1. Ba2Sr3CaO12 (space group P4/nbm): ML-r2SCAN meta-GGA bulk modulus −V(∂P/∂V) 80 GPa
2. As4Ba2Pt3Sc (space group P-4m2): ML-r2SCAN meta-GGA bulk modulus −V(∂P/∂V) 90 GPa
3. SmYSnPOs2 (space group P-62m): ML-r2SCAN meta-GGA bulk modulus −V(∂P/∂V) 145 GPa
4. HfLa2Pd2Sc (space group Ibam): ML-r2SCAN meta-GGA bulk modulus −V(∂P/∂V) 71 GPa
5. AlAuMn2Pu3Sc3 (space group P-3m1): ML-r2SCAN meta-GGA bulk modulus −V(∂P/∂V) 63 GPa
6. BaSr3Mg8 (space group P3m1): ML-r2SCAN meta-GGA bulk modulus −V(∂P/∂V) 26 GPa
7. C7H13IOPdS (space group P-1): ML-r2SCAN+rVV10 bulk modulus −V(∂P/∂V) 11 GPa
8. Ni2PdAg (space group P4/mmm): ML-r2SCAN meta-GGA bulk modulus −V(∂P/∂V) 163 GPa
9. Ag5Au5Ga2 (space group C2/m): ML-r2SCAN meta-GGA bulk modulus −V(∂P/∂V) 117 GPa
10. AgSn4Y5 (space group P4/mmm): ML-r2SCAN meta-GGA bulk modulus −V(∂P/∂V) 67 GPa
11. Ba9Mg3Pt12Sr2Y2 (space group P4mm): ML-r2SCAN meta-GGA bulk modulus −V(∂P/∂V) 44 GPa
12. GeMgY2 (space group Amm2): ML-r2SCAN meta-GGA bulk modulus −V(∂P/∂V) 61 GPa